Surrogate-model predictions

| crystal | space group | case | method | remark | result |
|---|---|---|---|---|---|
| GaN | - | Niᵢ-Si_Ga pair | ML-estimated HSE06 hybrid DFT | - | E_b ((Si_Ga–Niᵢ)⁺ formed from Si_Ga⁺ + Niᵢ⁰, positive means attraction) 0.05 eV |
| bromellite (BeO) | - | Niᵢ-Va_O pair | ML-HSE06 hybrid DFT | shallow levels aren't counted | E(0/2−) - E_VBM 7.5 eV |
| zircon-type O₄SiZr | - | Sn_Zr-B_Si pair | ML-HSE06 hybrid DFT | - | E_b (Fermi energy at the valence band edge, positive means attraction) 0.02 eV |
| ordered Hf₀.₅Zr₀.₅O₂ | No. 7 | Si_Hf-Mg_Zr pair, ordered alloy structure | surrogate HSE06 hybrid DFT | shallow levels aren't counted | E(+/0) - E_VBM 0.87 eV |